Estimated by a model fitted to DFT

## SiO2(100) (P4_12_12) covered by orthorhombic Ca2SiO4(100)
estimated r2SCAN+rVV10 results
work of separation: 3.08 J/m2

## hexagonal BN(0001) covered by orthorhombic BaPdS2(110)
estimated r2SCAN+rVV10 results
work of separation: 0.3 J/m2

## trigonal HfS2(0001) covered by tetragonal RuO2(110)
estimated r2SCAN+rVV10 results
remark: this method failed a lab check: work of separation
work of separation: 0.37 J/m2

## orthorhombic BiF3(010) covered by tetragonal TaAs(001)
estimated r2SCAN+rVV10 results
remark: this method failed a lab check: work of separation
work of separation: 2.47 J/m2

## P3121 GaAsO4(0001) on P-3m1 SrMg2N2(0001)
estimated r2SCAN+rVV10 results
work of separation: 1.94 J/m2

## orthorhombic NdRhO3(011) covered by tetragonal ZnF2(101)
estimated r2SCAN+rVV10 results
work of separation: 1.62 J/m2

## tetragonal ThSiO4(100) covered by hexagonal LaSeF(0001)
estimated r2SCAN+rVV10 results
work of separation: 1.03 J/m2

## tetragonal Ta3B2(100) covered by tetragonal WSi2(001)
estimated r2SCAN+rVV10 results
work of separation: 4.95 J/m2

## P-62m Pd2Si(10-10) on Pnma IrGe(001)
estimated r2SCAN+rVV10 results
work of separation: 2.96 J/m2

## hexagonal BaAl2O4(0001) covered by orthorhombic V2C(010)
estimated r2SCAN+rVV10 results
remark: this method failed a lab check: work of separation
work of separation: 2.48 J/m2

## LaGaO3(100) covered by Rh(111)
estimated r2SCAN+rVV10 results
remark: this method failed a lab check: a work of adhesion's change between two substrates
work of separation: 1.61 J/m2

## cubic LaTe(100) covered by TaN(10-10) (P-6m2)
estimated r2SCAN+rVV10 results
work of separation: 1.85 J/m2

## F-43m GaP(110) on R-3c LaAlO3(11-20)
estimated r2SCAN+rVV10 results
work of separation: 1.31 J/m2

## orthorhombic NaAlF4(010) covered by tetragonal Sn(100)
estimated r2SCAN+rVV10 results
remark: this method failed a lab check: work of separation
work of separation: 0.21 J/m2

## cubic RuAl(110) covered by tetragonal CrO2(100)
estimated r2SCAN+rVV10 results
work of separation: 2.96 J/m2

## W-terminated W2B(001) covered by Pb(111)
estimated r2SCAN+rVV10 results
remark: this method has passed no lab check, and failed one on pairs that react
work of separation: 2.57 J/m2

## I4/mcm SrS2(112) on R-3m KHoS2(10-14)
estimated r2SCAN+rVV10 results
work of separation: 0.73 J/m2

## cubic PrCd(100) covered by hexagonal RhTe(10-10)
estimated r2SCAN+rVV10 results
work of separation: 2.64 J/m2

## cubic VTc(111) covered by hexagonal Nd(0001)
estimated r2SCAN+rVV10 results
work of separation: 3.54 J/m2

## R-3m RbTmO2(0001) on P63/mmc WSe2(0001)
estimated r2SCAN+rVV10 results
work of separation: 0.32 J/m2

## cubic ZnTe(110) covered by orthorhombic MoGe2(001)
estimated r2SCAN+rVV10 results
remark: this method failed a lab check: work of separation
work of separation: 1.55 J/m2

## tetragonal Mn3Ga(001) covered by hexagonal AuSn(10-10)
estimated r2SCAN+rVV10 results
work of separation: 2.38 J/m2

## P21/c SrNb2O6(010) on Pm-3m TlCl(110)
estimated r2SCAN+rVV10 results
work of separation: 0.66 J/m2

## rhombohedral LiCoO2(0001) covered by hexagonal MoTe2(0001)
estimated r2SCAN+rVV10 results
work of separation: 0.41 J/m2